Within ML-r2SCAN+rVV10, As4 Co3 Cr1 Zr4 (space group Pm, no. 6) is found to have an imaginary part of the interband dielectric function at 1 eV of 26.8. Within ML-r2SCAN, Ca3 O9 Tb4 (space group R32, no. 155) is found to have a largest longitudinal open-circuit electric field per unit uniaxial stress of 14 mV m/N. Within ML-r2SCAN, MnGeS (space group Imm2) is found to have a vibrational zero-point energy of 32.8 meV atom⁻¹. Within ML-r2SCAN, Hf2 Si1 Ti3 Zr3 (space group P-62m, no. 189) is found to have a total density of states (TDOS) at E_F of 0.81 per eV per atom. Within ML-r2SCAN+rVV10, C7H5Ta3O2 (space group P-1, no. 2) is found to have an A^U of 3.5. Within ML-r2SCAN shifted to the HSE06 gap, cesium hexafluoroiridate(IV) (Cs2IrF6) (space group I4/mmm, no. 139) is found to have a refractive index along the c axis at 589 nm of 1.57. Within ML-r2SCAN, Fe2 La4 O12 Zn3 (space group P1, no. 1) is found to have a widest gap in the phonon density of states of 12 cm^-1. Within ML-r2SCAN, lanthanum oxide (La2O3) (space group P-42_1c, no. 114) is found to have a largest longitudinal open-circuit electric field per unit uniaxial stress of 16 mV m/N. As4 Cd1 Ga4 S1 (space group R3m, no. 160) was studied in ML-r2SCAN, where its predicted SOC-corrected band gap equals 0.76 eV. Within ML-r2SCAN+rVV10, MgInSbTe3Rh3 (space group Cc) is found to have a constant-volume specific heat (Cv, 298 K) of 0.224 J g⁻¹ K⁻¹. Within ML-HSE06, Al2 O8 Pt1 Tl3 V1 (space group I4/mmm, no. 139) is found to have a predicted minimum direct energy gap of 1.76 eV. NaLi2Ta9S24 (space group R3m) was studied in ML-r2SCAN shifted to the HSE06 gap, where its photon energy hν at the 1 per micron onset of direct absorption equals 1.38 eV. Cu3 Nb3 Rh3 Zn7 (space group C2/m, no. 12) was studied in ML-r2SCAN, where its imaginary part of the interband dielectric function at 2 eV equals 25.2. Eu1 O6 Sc1 Sr3 (space group R-3c, no. 167) (evaluated at temperature T = 300 K) was studied in ML-r2SCAN, where its ω at 90% κ_ph accumulation equals 189 cm^-1. Cd1 Hg1 O1 Se1 (space group R3m, no. 160) was studied in ML-r2SCAN+rVV10, where its vibrational contribution to the free energy at 298 K equals -42 meV atom⁻¹. Within ML-r2SCAN shifted to the HSE06 gap, Co1 H6 Li3 (space group Pnma, no. 62) is found to have a refractive index n (λ = 589 nm) of 1.94.